Within ML-r2SCAN shifted to the HSE06 gap, AgMnAlF6 (P-31c) is found to have a birefringence at a wavelength of 589 nm of 0.0082.
Within ML-r2SCAN+rVV10 shifted to the HSE06 gap, Cs2InAu3Cl6 (P4/mmm) is found to have a birefringence at a wavelength of 589 nm of 0.150.
Within ML-r2SCAN shifted to the HSE06 gap, Rb2PaF7 (C2/c) is found to have a birefringence at a wavelength of 589 nm of 0.036.
Within ML-r2SCAN+U shifted to the HSE06 gap, CuAuF5 (P4/mcc) is found to have a birefringence at a wavelength of 589 nm of 0.241.
Within ML-r2SCAN shifted to the HSE06 gap, K10La6Sc9Ag5Se30 (C2/m) is found to have a birefringence at a wavelength of 589 nm of 0.198.
Within ML-r2SCAN+rVV10 shifted to the HSE06 gap, K2Rb2TiTeSe2S4 (R32) is found to have a birefringence at a wavelength of 589 nm of 0.51.
C14F32I4P2Te2 (P-1) was studied in ML-r2SCAN+rVV10 shifted to the HSE06 gap, where its birefringence at a wavelength of 589 nm equals 0.70.
Rb5PS4Cl2 (Amm2) was studied in ML-r2SCAN+rVV10 shifted to the HSE06 gap, where its birefringence at a wavelength of 589 nm equals 0.0132.